Crystal	Space group	Case	Functional	Frequency below which heat is carried (90%) [cm-1]
calcium gadolinium ruthenium oxide (Ca$_2$GdRuO$_6$)	No. 1	at 300 K	ML-r2SCAN meta-GGA	151
Ra$_2$Mg$_2$ZnCdSb$_4$	No. 1	at 300 K	ML-r2SCAN+rVV10	72
zinc calcium tin oxide (ZnCaSnO$_4$)	No. 91	at 300 K	ML-r2SCAN+U	135
Cr$_5$B$_3$Sb$_3$Se$_{20}$	No. 10	at 300 K	ML-r2SCAN+rVV10	82
magnesium tungsten nitride (MgWN$_2$)	No. 186	at 300 K	ML-r2SCAN meta-GGA	245
CaPb2O4	R-3	at 300 K	ML-r2SCAN meta-GGA	136
HgMn2F6	R-3	at 300 K	ML-r2SCAN+U	151
VOF3	Aem2	at 300 K	ML-r2SCAN+rVV10	513
Sr3Al2As4	C2/c	at 300 K	ML-r2SCAN meta-GGA	117
tetragonal KZn₂GaS₄	No. 121	for T = 300 K	ML-r2SCAN meta-GGA	116
strontium gadolinium palladium oxide (SrGd$_2$PdO$_5$)	No. 127	at 300 K	ML-r2SCAN meta-GGA	325
cesium gadolinium fluoride (CsGd$_3$F$_{10}$)	No. 186	at 300 K	ML-r2SCAN meta-GGA	119
SrCa2Se3	Immm	at 300 K	ML-r2SCAN meta-GGA	130
barium arsenide (BaAs)	No. 189	at 300 K	ML-r2SCAN+rVV10	88
IrSnTe	P21/c	at 300 K	ML-r2SCAN meta-GGA	109
thallium gold bromide (TlAuBr$_3$)	No. 139	at 300 K	ML-r2SCAN+rVV10	109